Learned estimates of DFT results (not calculations).

Li₂TaO₃ in Pmc2₁ by ML-DFT-HSE06 -> electronic contribution to the dielectric constant 4.80
Sn₂Ge₂Te₂SeO in P-1 by ML-DFT-HSE06 -> predicted VBM–CBM gap 0.80 eV
BaMn electrode on ZrO₂, with 2 interfacial O atoms per nm² by ML-DFT-r2SCAN (remark: a learned potential made the glass) -> rigid work of separation 2.87 J m-2
interface of LaGa₀.₅Lu₀.₅O₃ with BaTiO₃, coherently strained to (001)-oriented SrZrO₃ by an ML model of a dielectric-dependent hybrid+SOC (remark: this method failed a lab check) -> VBO (first layer − the second layer) -0.15 eV
LiAlGeO₄ in Pnma by ML-DFT-r2SCAN -> hole effective mass 2.80 m_0
BeSiB₂P₄ in I-4 by ML-r2SCAN and r2SCAN+rVV10 -> electronic contribution to the dielectric constant 9.1
Si0.90625Ge0.09375/Si on Si(001) by ML-HSE06+SOC (remark: this method failed a lab check) -> CBO (second layer − the first layer) -0.03 eV
largely disordered PbTi electrode on ZrO₂ by ML-DFT-r2SCAN (remark: a learned potential made the glass) -> rigid work of separation 1.92 J m-2
a-Ga₀.₈₇As₀.₀₆S₀.₀₅Ge₀.₀₂ by ML-r2SCAN+rVV10 (remark: a learned potential made the glass) -> formation energy 0.03 eV/atom
Ga₂GeO₅ in C2/c by ML-DFT-r2SCAN -> hole effective mass 3.04 m_0
ordered Mg₀.₅Cd₀.₅Se in I-42d, neutral vacancy on the magnesium sublattice, Mg-rich by ML-r2SCAN+rVV10 -> defect formation energy 5.53 eV
HfScTe in P-62m by ML-DFT-r2SCAN -> incompressibility 92 GPa